Surrogate-model predictions

crystal, method, work of separation [J/m^2]
hexagonal WN (10-10)/tetragonal FePt (100) stack, estimated r²SCAN+rVV10, 2.92